| crystal | space group | system | method | remark | result |
|---|---|---|---|---|---|
| Ag(110)/single-layer PbI2 junction | - | - | ML-r2SCAN+rVV10 with HSE06 band edges | this method failed a lab check | n-SBH -0.26 eV |
| Be2 Ge1 P4 Si1 | Pmn21 | - | ML-DFT-HSE06 | - | estimated energy gap 1.36 eV |
| Mg0.68Al0.19Si0.13O1.225 glass | - | - | ML-DFT-r2SCAN | a learned potential made the glass | formation energy per atom -2.91 eV/atom |
| silicon aluminum boron strontium oxynitride glass (Al/(Si+Al+B+Sr) = 0.12, B/(Si+Al+B+Sr) = 0.11, Sr/(Si+Al+B+Sr) = 0.1, N/(N+O) = 0.58) | - | - | ML-r2SCAN+rVV10 | a learned potential made the glass | formation energy per atom -1.85 eV/atom |
| Ba1 Ge1 O8 V2 | C2/m | neutral Ba vacancy (Vac_{Ba}), Ba-rich conditions | ML-DFT-r2SCAN | - | formation energy E_f 11.50 eV |
| Sb2 Se6 V1 | P-31m | - | ML-DFT-HSE06 | - | estimated energy gap 0.04 eV |
| Fe1 Pb2 Sb1 | I4/mmm | - | ML-DFT-HSE06 | - | estimated energy gap 0.00 eV |
| Bi3 P4 (10-17) surface | R-3m | - | ML-DFT (LDA) | - | surface energy γ 0.40 J/m^2 |
| Rh2O3(II)-type gallium oxide | - | gallium–oxygen anti-site defect pair, charge: 0 | ML-DFT-r2SCAN | - | E_f (close antisite pair) 11.12 eV |
| Cu1 Nb1 Ni1 | P6/mmm | neutral Ni vacancy (V_{Ni}), Ni-rich conditions | ML-DFT-r2SCAN | - | formation energy E_f 1.95 eV |
| Sr(001)/fluorite-structured CoSi2(110) interface | - | - | ML-r2SCAN+rVV10 | this method failed a lab check | separation work 2.16 J/m^2 |
| Cs3 In3 O16 Ta2 | P1 | for T = 300 K | ML-DFT-r2SCAN | - | k_L (no isotope scattering) 0.98 W/mK |
| Fe5 Mn1 O12 V2 | P1 | Cl-on-O substitution (Cl_{O}) | ML-r2SCAN with HSE06 band edges | further charges may be stable | ε(+1/0) − E_v 1.27 eV |
| LaMgGa4Au | R-3m | - | ML-DFT-r2SCAN | - | bulk resistivity at room temperature 28.5 μΩ cm |
| Ni0.32Si0.16B0.52 glass | - | - | ML-DFT-r2SCAN | a learned potential made the glass | density (d) 5.64 g cm⁻³ |
| Ba4 F10 Na1 Tl1 | Pnnm | - | ML-DFT-HSE06 | - | estimated energy gap 5.81 eV |
| C1 V3 Zr1 | Pnma | - | ML-DFT-r2SCAN | - | bulk modulus B 185 GPa |
| Ti0.27Y0.2As0.53 glass | - | - | ML-r2SCAN+rVV10 | a learned potential made the glass | density (d) 5.23 g cm⁻³ |
| Bi2 Hf1 Nb1 (001) surface | P21/m | - | ML-RPBE | - | RPBE adsorption energy of N -0.82 eV |
| Ag4 Al8 Cd2 Pt1 Y1 | R3m | - | ML-DFT-r2SCAN | - | plasma frequency ω_p 4.62 eV |
| La3Y3Sn2NO | Fm-3m | - | ML-DFT-r2SCAN | - | bulk modulus B 80 GPa |
| interface between ZrGa and AlGaN2(0001) | - | - | ML-r2SCAN with HSE06 band edges | this method failed a lab check | n-SBH 1.00 eV |
| InSb(110) (F-43m) on top of RhTe(10-10) (P63/mmc) | - | - | ML-r2SCAN+rVV10 | this method failed a lab check | ideal work of separation (W_sep) 0.87 J/m^2 |
| Ge1 Y2 | Pnma | - | ML-r2SCAN+rVV10 | - | estimated energy gap 0.00 eV |